Surrogate-model predictions

[surrogate HSE06] monoclinic HfO2, I at a site normally held by O paired with an empty O lattice site at nearest-neighbour distance: binding energy, neutral complex from neutral partners = 1.31 eV